Machine-learning estimates, not calculations

According to ML-r2SCAN+rVV10, tantalum (110) on a lanthanum oxyorthosilicate (−101) (X1 oxyorthosilicate structure) substrate (remark: this method failed a lab check: a work of adhesion's change between two substrates) has a reversible work per unit area to separate the interface into two free surfaces of 1.58 J m⁻².

According to ML-r2SCAN+rVV10, lead (111) on a Mo-terminated dimolybdenum boride (001) (CuAl2 structure) substrate (remark: this method has passed no lab check, and failed one on pairs that react) has a reversible work per unit area to separate the interface into two free surfaces of 2.53 J m⁻².

At the ML-r2SCAN+rVV10 level, Ni2In3 (10-10) on thallium fluoride (100) (remark: this method failed a lab check: work of separation) shows a work per unit area to separate the interface into two free surfaces of 0.56 J m⁻².

According to ML-r2SCAN+rVV10, Nb4O5 (101) on cadmium (0001) has a work per unit area to separate the interface into two free surfaces of 1.25 J m⁻².

At the ML-r2SCAN+rVV10 level, Pm-3m HoTl(110) on Fm-3m NbN(100) shows a work per unit area to separate the interface into two free surfaces of 2.01 J m⁻².

At the ML-r2SCAN+rVV10 level, platinum manganese (001) on ruthenium (10-10) shows a work per unit area to separate the interface into two free surfaces of 4.84 J m⁻².

According to ML-r2SCAN+rVV10, niobium gallium carbide (10-10) on bcc tungsten (110) has a work per unit area to separate the interface into two free surfaces of 2.93 J m⁻².

At the ML-r2SCAN+rVV10 level, NdGa2 (10-11) on rhenium (10-11) shows a work per unit area to separate the interface into two free surfaces of 3.68 J m⁻².

According to ML-r2SCAN+rVV10, rhodium (100) on iron diarsenide (101) (remark: this method failed a lab check: work of separation) has a work per unit area to separate the interface into two free surfaces of 3.72 J m⁻².

At the ML-r2SCAN+rVV10 level, MgAg (100) on LaZn5 (11-21) shows a work per unit area to separate the interface into two free surfaces of 2.04 J m⁻².

At the ML-r2SCAN+rVV10 level, palladium (100) on lead chloride (001) (remark: this method failed a lab check: work of separation) shows a work per unit area to separate the interface into two free surfaces of 1.02 J m⁻².

At the ML-r2SCAN+rVV10 level, nickel titanate (0001) on barium fluoride (111) shows a work per unit area to separate the interface into two free surfaces of 0.92 J m⁻².

At the ML-r2SCAN+rVV10 level, PtCoO2 (01-12) on TbZn (110) shows a work per unit area to separate the interface into two free surfaces of 3.44 J m⁻².

According to ML-r2SCAN+rVV10, Nb5Se4 (110) on cubic germanium telluride (111) (remark: this method failed a lab check: work of separation) has a work per unit area to separate the interface into two free surfaces of 0.81 J m⁻².

According to ML-r2SCAN+rVV10, copper (100) on cadmium (0001) has a work per unit area to separate the interface into two free surfaces of 2.24 J m⁻².

At the ML-r2SCAN+rVV10 level, MnPd (001) on NbRh3 (111) shows a work per unit area to separate the interface into two free surfaces of 4.26 J m⁻².

At the ML-r2SCAN+rVV10 level, Cu2SnTe3 (010) on silver subfluoride (01-11) shows a work per unit area to separate the interface into two free surfaces of 0.77 J m⁻².

According to ML-r2SCAN+rVV10, copper niobium sulfide (100) on copper zinc germanium selenide (001) has a work per unit area to separate the interface into two free surfaces of 1.04 J m⁻².

At the ML-r2SCAN+rVV10 level, titanium nickel tin (110) on yttrium orthoaluminate (100) shows a work per unit area to separate the interface into two free surfaces of 1.68 J m⁻².

According to ML-r2SCAN+rVV10, iridium monosilicide (011) on Sr3SnO (100) has a work per unit area to separate the interface into two free surfaces of 2.22 J m⁻².

According to ML-r2SCAN+rVV10, titanium aluminide (101) on a vanadium pentoxide (001) (shcherbinaite structure) substrate (remark: this method failed a lab check: a work of adhesion's change between two substrates) has a reversible work per unit area to separate the interface into two free surfaces of 3.06 J m⁻².

According to ML-r2SCAN+rVV10, palladium (100) on YGa2 (0001) has a work per unit area to separate the interface into two free surfaces of 4.09 J m⁻².

At the ML-r2SCAN+rVV10 level, germanium monosulfide (100) on CaCd2Sb2 (10-11) shows a work per unit area to separate the interface into two free surfaces of 0.46 J m⁻².

At the ML-r2SCAN+rVV10 level, cadmium (0001) on a Ta-terminated tantalum nitride (10−12) (tungsten carbide structure) substrate (remark: this method has passed no lab check, and failed one on pairs that react) shows a reversible work per unit area to separate the interface into two free surfaces of 2.72 J m⁻².

At the ML-r2SCAN+rVV10 level, Ti2GaC (0001) on triclinic HZO (001) [baddeleyite (001)] (remark: this method failed a lab check: work of separation) shows a work per unit area to separate the interface into two free surfaces of 3.19 J m⁻².

According to ML-r2SCAN+rVV10, germanium (100) on sodium chloride (110) has a work per unit area to separate the interface into two free surfaces of 0.42 J m⁻².

According to ML-r2SCAN+rVV10, Nb6C5 (11-1) on rhenium (0001) has a work per unit area to separate the interface into two free surfaces of 4.06 J m⁻².

At the ML-r2SCAN+rVV10 level, Cmc21 Ag2GeS3(100) on F-43m ScPtSb(110) shows a work per unit area to separate the interface into two free surfaces of 1.15 J m⁻².

At the ML-r2SCAN+rVV10 level, Sb2AsS2 (20-1) on cadmium tin arsenide (100) shows a work per unit area to separate the interface into two free surfaces of 0.25 J m⁻².

According to ML-r2SCAN+rVV10, SrSn2As2 (0001) on Cr5B3 (101) has a work per unit area to separate the interface into two free surfaces of 1.67 J m⁻².

According to ML-r2SCAN+rVV10, Pnma NiSi(111) on F-43m CuI(110) (remark: this method failed a lab check: work of separation) has a work per unit area to separate the interface into two free surfaces of 1.34 J m⁻².

At the ML-r2SCAN+rVV10 level, copper (110) on nickel monoaluminide (110) shows a work per unit area to separate the interface into two free surfaces of 3.12 J m⁻².